Neural-network predictions for materials that may not exist:

[ML-r2SCAN] Hf2In7MoN10 in Pm: estimated band gap = 0.0 eV